Estimates, from a fitted model

# ML-estimated Debye temperature Θ_D [K]; ML-estimated atomic volume [Å³]; ML-estimated thermal conductivity k [W/(m K)]; ML-estimated rigidity modulus [GPa]; ML-estimated thermal expansion coefficient [×10⁻⁶ K⁻¹]
Ce₀.₉La₀.₁Bi₂Ni₀.₈ = 186 25.9 4.0 32 15.7
Ga₂IrTm = 249 17.71 14 47 11.3
LaCu₀.₂Ag₀.₂Te₂ = 204 30.7 0.79 25 13.7
AsSTe = 181 26.1 1.5 12 20.5
Pd26Ga13Ni11 = 308 13.64 46 57 14.1
BeEu₂Se₄ = 210 24.0 1.7 23 12.5
Ni₇Ti₃ = 436 12.22 22 76 11.5
CErN₂Pt₂ (No. 139) = 248 14.12 7.9 49 9.4
H₄Hf = 467 7.50 15 59 12.5
Pd₃S₂SmSn₂ = 221 19.54 9 30 14.2
In₆Mn₂O₁₀Te = 343 14.15 3.8 48 9.1
CeIr₂P₂ = 305 16.94 5.6 76 9.6
Cd₁₁Ta₈ = 255 19.18 19 57 11.2
CuGa₃Ti = 356 15.18 23 57 15.0
Re₀.₈₁Ta₀.₁₉ = 302 15.36 22 130 6.2
NbYb₂B₁.₈Fe₀.₂ = 287 16.74 3.7 53 10.0
Fe₂K₃Mn₃P₅ = 300 21.1 4.4 25 19.7
HfS₄Zn₂ = 276 21.1 1.8 28 9.9
Hf11H10 = 309 12.38 31 62 8.4
Nb₂NiS₄ = 356 16.94 2.5 50 12.2
AuGe₂IrLi₃ = 260 14.83 14 36 17.0
CuAl0.69Cr0.31O2 = 549 10.49 4.6 76 6.4
Bi₂Sr = 148 33.4 11 17 18.5
La₃Pd₄Sn₄ = 227 23.4 7.5 30 14.5
O₄Sc₂Sn = 455 13.41 3.6 57 8.6
GeLaPd = 235 22.4 5.3 31 13.4
Fe₅Zn₈ = 346 13.42 15 48 16.4
Sr2.98Eu0.02Si2S4 = 302 25.2 1.3 27 12.9
Pb₁.₀₉Bi₀.₉₁Pd = 152 24.1 13 20 17.8
MgTb₂Te₄ = 179 33.7 1.4 17 9.5
Ni₄Sb₈.₈₄Sn₃.₁₆ = 234 22.7 20 40 13.5
PPd₂Sn = 224 16.75 20 38 14.0